These calculated values have been blurred a little, so none is exact.

If you need the metastable (0/+1) CTL below the CBM for a pair made of a substitutional F impurity at the O site and a substitutional La impurity at the Al site in corundum (Al2O3), approximate hybrid DFT (HSE06) gives about 0.68 eV.
For the VBO (Ca2V2O7 relative to Ta2O5) for Ca2V2O7(101) grown on Ta2O5(111), the approximate r2SCAN+rVV10 with HSE06 band edges value is 0.1 eV.
Our approximate hybrid DFT (HSE06) estimate of the E_b (neutral pair from neutral constituents, > 0 is attractive) for a pair made of a substitutional Al impurity at the Ga site and H at an interstitial site in gallium nitride (GaN) is about -0.7 eV.
For N on O's site next to Si on Al's site in θ-Al2O3 (C2/m), approximate PBE0 gives the E_b (N_O^• + Si_Al^• ⇌ (N_O-Si_Al)^••, > 0 is attractive) as -0.28 eV.
Checked the approximate hybrid DFT (HSE06) E_b (neutral pair from neutral constituents, > 0 is attractive) for Mg on Ga's site next to O on N's site in wurtzite GaN (P63mc) and got about 4.01 eV.
[approximate DFT (r2SCAN)] The VBO (Si0.5Ge0.5 relative to Si) for the interface between the Si0.5Ge0.5 film and the Si(110) substrate (remark: the alloy is an ordered stand-in) is 0.46 eV.
The table lists the approximate r2SCAN with HSE06 band edges n-type Schottky barrier height for ZnSe(110) with a Sc3RuC4 overlayer (remark: this method failed its lab check) as 0.08 eV.
